Estimates for ideal, clean interfaces

Fd-3m YRh2(111) on Pm-3m NbIr3(111) by ML-predicted r²SCAN+rVV10 → work of separation (WoS) 4.25 J/m²
P-1 HfZrO4(101) [baddeleyite (-101)] on P21/c BaO2H2(001) by ML-predicted r²SCAN+rVV10 → work of separation (WoS) 1.5 J/m²
TbTe(100) on TbHg(100) by ML-predicted r²SCAN+rVV10 → work of separation (WoS) 1.54 J/m²
TaNi3(001) on YCu5(10-10) by ML-predicted r²SCAN+rVV10 → work of separation (WoS) 3.89 J/m²
AlTi4N3(0001) on Cu2CdSnTe4(101) by ML-predicted r²SCAN+rVV10 (remark: this method failed a lab check: work of separation) → work of separation (WoS) 3.06 J/m²
Cu3NbSe4(110) on BiInO3(100) by ML-predicted r²SCAN+rVV10 → work of separation (WoS) 0.86 J/m²
Si(111) on Ca3GeO(121) by ML-predicted r²SCAN+rVV10 → work of separation (WoS) 1.89 J/m²
Fm-3m Ac(100) on I-43d Y2C3(100) by ML-predicted r²SCAN+rVV10 → work of separation (WoS) 1.75 J/m²